Note: every value here is a machine-learned estimate of the named method's result; none was calculated or measured. Some random noise has been added.

The surrogate HSE06 data give the binding energy (drop in energy from two distant neutral defects to one neutral pair) for the Sc_i defect trapped at a vacancy in Si (Fd-3m) as 3.1 eV.
Property: defect-pair binding energy; system: a defect pair in Si (Fd-3m) with interstitial Zr next to W at an interstitial site (remark: all defects neutral); surrogate HSE06 value: 1.1 eV.
The short answer is that the surrogate r2SCAN+rVV10 work of separation (relaxed, with the impurity staying on whichever surface gives the lower energy) for the Sr(111)/ζ-Fe2N-type V2C(111) junction incorporating 1.3e15 atoms/cm² of B (remark: this method has passed no lab check, and failed one on pairs that react) is 1.9 J/m².
Note on the Cu_Ge substitutional defect with an extra Li atom between lattice sites as its nearest neighbour in SiGe, ordered as zinc blende (the real alloy is random): pair binding energy (energy of the isolated neutral defects minus that of the neutral pair) with surrogate HSE06 is about 1.5 eV.
Turning to the Pd(001)-on-Sr-ended SrHfO3(101) (orthorhombic perovskite structure) interface carrying an amount of C equivalent to 0.78 ML (remark: this method failed a lab check: a work of adhesion's change between two substrates), the surrogate r2SCAN+rVV10 interfacial work of separation (both surfaces relaxed, impurity retained by the one that binds it more strongly) amounts to 1.3 J/m².
For a system consisting of the P_Si substitutional defect directly beside one W atom in an interstitial position in silicon, the surrogate HSE06 binding energy (separated minus paired, all defects neutral) is 0.3 eV.
The surrogate HSE06 prediction for the pair binding energy (neutral charge states, negative if unbound) of the nearest-neighbour configuration of one vanadium atom in an interstitial position and one C atom in place of a host O atom in Cu2O is about 1.8 eV.
With the surrogate HSE06 functional, the stepwise interstitial binding energy for germanium containing an extra Al atom between lattice sites attached to the dopant-decorated vacancy ZnV (remark: all defects neutral) works out to 4.77 eV.
Modelling a vacancy whose nearest neighbours include one Se and one Be in Ge (Fd-3m) with surrogate HSE06, one finds that the overall cluster binding energy (all species neutral, positive when more stable than the fully separated parts) is about 3.3 eV.
The dopant segregation energy (best interface site relative to the semiconductor interior, negative if the interface is preferred) obtained with surrogate r2SCAN for an extra Li atom between lattice sites at the plane of contact between Zr3Cu4Si2 and Si(110) (remark: an idealized interface) is about -0.6 eV.
The work of separation (relaxed, with the impurity staying on whichever surface gives the lower energy) obtained with surrogate r2SCAN+rVV10 for the Ni(111)/baddeleyite-type ZrO2(111) interface with 1.2e15 atoms/cm² of C (remark: this method failed a lab check: a work of adhesion's change between two substrates) is 0.8 J/m2.
Question: For the complex formed when a single Sc interstitial joins a vacant site bordered by two Te in substitutional positions in Si, what is the incremental binding energy (separate cluster and interstitial minus the combined complex, all neutral) in surrogate HSE06? Answer: about 2.4 eV.
Surrogate HSE06 neutral-state binding energy for the Li_W substitutional defect paired with substitutional Ca on the W site at nearest-neighbour distance in WS2 (P63/mmc): 0.5 eV.
The surrogate r2SCAN result for the relaxed interfacial work of separation of Be(0001) in contact with aluminium diboride-type YB2(10-11) across an interface containing a sheet density of 7.6e14 H atoms per cm² (remark: not checked against measurements) is 0.9 J/m2.
Q: What is the surrogate r2SCAN interface segregation energy (referenced to the dopant inside the semiconductor, negative if the best interface site attracts it) for the amorphous La2O3/Si(001) interface with the Sc interstitial (remark: an idealized interface; a learned potential made the glass)? A: -1.2 eV.
Modelling a single Al interstitial directly beside one Co atom in an interstitial position in silicon with surrogate HSE06, one finds that the binding energy (separated minus paired, all defects neutral) is 1.7 eV.
With exchange and correlation described by surrogate r2SCAN, the best-site segregation energy for the NbPt2/Si(110) interface with the Ti_i defect (remark: an idealized interface) is -1.8 eV.
Here the neutral complex binding energy for a defect pair in fluorite CeO2 with an empty Ce lattice site next to Se substituting for O is given by surrogate HSE06 as about 3.1 eV.
